Approximate values from a learned model for real and hypothetical materials (not first-principles results):

Va(O) in C7H5ON (P-1, #2) was studied in ML-r²SCAN with HSE06 band edges (remark: further charges may be stable), where its trap level Et − Ev (0/-) equals 3.2 eV. Al(Ge) in GeSb2Te4 (R3m, #160) was studied in ML-HSE (remark: further charges may be stable), where its trap level Et − Ev (0/-) equals 0.2 eV. S(Bi) in bismuth scandium sulfide BiScS3 (P2_1/m, #11) was studied in ML-r²SCAN+rVV10 with HSE06 band edges (remark: further charges may be stable), where its trap level Et − Ev (0/-) equals 0.7 eV. Within ML-HSE, Va(Se) in Mg2Zn3SeO4 (I-4m2, #119) (remark: further charges may be stable) is found to have a trap level Et − Ev (0/-) of 3.0 eV. Within ML-r²SCAN+rVV10 with HSE06 band edges, Va(P) in Zn2GaPS2 (Cmc2_1, #36) (remark: further charges may be stable) is found to have a trap level Et − Ev (0/-) of 1.6 eV. Va(Se) in WPtSe2S2 (P-6m2, #187) was studied in ML-DD-RSH-CAM (remark: further charges may be stable), where its trap level Et − Ev (0/-) equals 1.1 eV. Cl(S) in RbBS3 (P2_1/c, #14) was studied in ML-r²SCAN with HSE06 band edges (remark: further charges may be stable), where its trap level Et − Ev (0/-) equals 1.5 eV. Within ML-DD-RSH-CAM, C(As) in As2S3 (P2_1/c, #14) (remark: further charges may be stable) is found to have a trap level Et − Ev (0/-) of 1.4 eV. N(O) in CaSO4 (Cmcm, #63) was studied in ML-HSE (remark: further charges may be stable), where its trap level Et − Ev (0/-) equals 3.1 eV. Within ML-r²SCAN with HSE06 band edges, B(Si) in osmium silicide Os2Si3 (Pbcn, #60) (remark: further charges may be stable) is found to have a trap level Et − Ev (0/-) of 0.0 eV. Within ML-r²SCAN+rVV10 with HSE06 band edges, Li(Mg) in Ca-Mg-Bi compound CaMg2Bi2 (P-3m1, #164) (remark: further charges may be stable) is found to have a trap level Et − Ev (0/-) of 0.0 eV. Within ML-HSE, Li(Be) in beryllium titanium selenide BeTiSe3 (R3c, #161) (remark: further charges may be stable) is found to have a trap level Et − Ev (0/-) of 0.0 eV. Within ML-HSE, Va(B) in InB3O6 (Pca2_1, #29) (remark: further charges may be stable) is found to have a trap level Et − Ev (0/-) of 1.8 eV. B(In) in InBO3 (R-3c, #167) was studied in ML-r²SCAN with HSE06 band edges (remark: further charges may be stable), where its trap level Et − Ev (0/-) equals 4.8 eV. Within ML-HSE, Al on Si's site in Zn2GeSiP4 (I-4) (remark: further charges may be stable) is found to have a trap level Et − Ev (0/-) of 0.0 eV. Within ML-r²SCAN+rVV10 with HSE06 band edges, N(Te) in cesium sodium telluride CsNaTe (P4/nmm, #129) (remark: further charges may be stable) is found to have a trap level Et − Ev (0/-) of 2.5 eV.